Estimates, from a fitted model

Columns: ML-estimated bandgap [eV]; ML-estimated coefficient of linear thermal expansion [10⁻⁶/K]; ML-estimated thermal conductivity [W/(m K)]
Cd0.05Mg0.95Zn3S4: 3.8 6.7 5.4
Cd$_{0.2}$Ba$_{0.8}$S: 3.1 14.5 1.3
LaIn2Te2Se3: 1.0 14.2 0.70
LiMn0.49Sn1.51O4: 2.7 11.4 3.9
Ba5In4Te3.84Se0.16S7: 2.2 12.0 0.63
Ca$_3$GaAs$_3$: 1.1 14.6 1.8
Ag$_2$Hg$_2$S$_3$O$_{12}$: 3.4 14.8 1.2
Tl$_6$Ni(TeO$_5$)$_2$: 2.4 17.7 1.0
Ge$_2$Br$_5$N (No. 14): 3.8 25.8 1.1
NaScSn$_{0.5}$Se$_{1.5}$O$_6$: 4.6 18.1 1.5
In1.88Bi0.12O3: 3.6 9.7 5.5
Ni$_{0.968}$Sb$_{0.032}$O: 3.7 11.2 18
FePt$_3$O$_6$: 0.75 6.8 9
Cs2CdGeS4: 3.3 23.4 0.79
Cs$_6$Tl$_2$Hg$_9$S$_{13}$: 2.4 23.8 0.30
Li$_2$SrGeSe$_4$: 2.5 18.2 1.5